Output of a DFT surrogate (not calculations)

ZnAuPb2H6 (P-3m1) by ML-r2SCAN+SOC => valence spin splitting coefficient α 0.000 eV Å
La1 Na1 S4 Si1 (P21/m) by ML-r2SCAN+SOC => valence spin splitting coefficient α 0.000 eV Å